Machine-learning estimates, not calculations

4H-SiC, nearest-neighbor N_i–Li_i pair
functional: surrogate HSE06
remark: shallow levels aren't counted
E(1+/0) - E_VBM: 1.08 eV

β-Ga2O3 (C2/m), N on O's site next to Sr on Ga's site
functional: ML-HSE06
remark: shallow levels aren't counted
E(0/1-) - E_VBM: 2.34 eV

bixbyite In2O3 (Ia-3), nearest-neighbor Te_O–Ge_In pair
functional: ML-estimated HSE06
remark: shallow levels aren't counted
E(5+/3+) - E_VBM: 0.52 eV

HfZrO4 (Pc), Si on Hf's site next to interstitial O, an ordered alloy
functional: ML-estimated HSE06
association energy (isolated defects minus complex) for Fermi energy at the conduction band edge: -0.31 eV